Machine-learning estimates for possibly hypothetical materials (not calculations)

ML-r2SCAN+rVV10 gives melt-quenched amorphous B57H25La18 (2.346 g/cc) (remark: a learned potential made the glass) a formation energy relative to the pure elements of -0.32 eV atom⁻¹. ML-r2SCAN+rVV10 gives CuAlO2(10-10) (P6_3/mmc)/Bi2Al4O9(001) (Pbam) (remark: this method failed a lab check) a work of separation W_sep of 0.42 J m-2.